Approximate values from a learned model for possibly hypothetical materials.

We ran ML-r²SCAN on NiBi2 on ZnO(0001) and found that its interface energy is 0.9 J/m².